# Estimates from a network trained on simulations for materials that may not exist (not simulated directly)

When rhombohedral Sc3Au2Al7 (R-3m) is calculated with ML-r2SCAN, the mean acoustic wave velocity is 3.84 km s⁻¹.

When monoclinic Ca3RhFe2Ag3 (P21/c) is calculated with ML-r2SCAN, the mean acoustic wave velocity is 2.28 km s⁻¹.

When hexagonal WSeO (P-6m2) is calculated with ML-r2SCAN+rVV10, the mean acoustic wave velocity is 2.52 km s⁻¹.

When Ni6Si2S (P-62m) is calculated with ML-r2SCAN, the mean acoustic wave velocity is 3.27 km s⁻¹.

We ran ML-r2SCAN on La2RuGa10 (P21/c) and found that its mean acoustic wave velocity is 2.61 km s⁻¹.

We ran ML-r2SCAN on triclinic BaBiHf7O16 (P1) and found that its mean acoustic wave velocity is 3.06 km s⁻¹.

We ran ML-r2SCAN+rVV10 on monoclinic CaGeS4 (C2/m) and found that its mean acoustic wave velocity is 2.66 km s⁻¹.

When tetragonal YbVP (P4/nmm) is calculated with ML-r2SCAN+rVV10, the mean acoustic wave velocity is 2.99 km s⁻¹.

We ran ML-r2SCAN on tetragonal La2NiTe7 (P4mm) and found that its mean acoustic wave velocity is 2.06 km s⁻¹.

We ran ML-r2SCAN on tetragonal Y4Ir3Pd (P4/mmm) and found that its mean acoustic wave velocity is 2.14 km s⁻¹.

When trigonal ordered Ba0.5Ca0.5AgAs (P-3m1) is calculated with ML-r2SCAN+rVV10, the mean acoustic wave velocity is 2.65 km s⁻¹.

When cubic BaAl (Pm-3m) is calculated with ML-r2SCAN, the mean acoustic wave velocity is 2.44 km s⁻¹.

We ran ML-r2SCAN on tetragonal YScMgFe (P4mm) and found that its mean acoustic wave velocity is 2.75 km s⁻¹.

When TmCuMo2O8 (P2/c) is calculated with ML-r2SCAN, the mean acoustic wave velocity is 2.73 km s⁻¹.

We ran ML-r2SCAN on monoclinic K3PtF7 (Cm) and found that its mean acoustic wave velocity is 2.03 km s⁻¹.

We ran ML-r2SCAN on tetragonal DyZrTi6 (P4/mmm) and found that its mean acoustic wave velocity is 2.79 km s⁻¹.

When rhombohedral La3Ni8Cu (R3m) is calculated with ML-r2SCAN, the mean acoustic wave velocity is 2.27 km s⁻¹.

When TiHfNb4 (C2/m) is calculated with ML-r2SCAN, the mean acoustic wave velocity is 1.96 km s⁻¹.

When tetragonal CaCu2Ga2 (P4/nmm) is calculated with ML-r2SCAN, the mean acoustic wave velocity is 2.46 km s⁻¹.

We ran ML-r2SCAN on hexagonal VCo2Al3 (P63/mmc) and found that its mean acoustic wave velocity is 4.78 km s⁻¹.

We ran ML-r2SCAN+U on triclinic Co3W(PO4)6 (P-1) and found that its mean acoustic wave velocity is 3.42 km s⁻¹.

When Zn2CuTeS2I2 (P21) is calculated with ML-r2SCAN, the mean acoustic wave velocity is 1.81 km s⁻¹.

When Al3Ga7 (P-3m1) is calculated with ML-r2SCAN, the mean acoustic wave velocity is 1.57 km s⁻¹.

When hexagonal Ti6MnAu2 (P-62m) is calculated with ML-r2SCAN, the mean acoustic wave velocity is 2.63 km s⁻¹.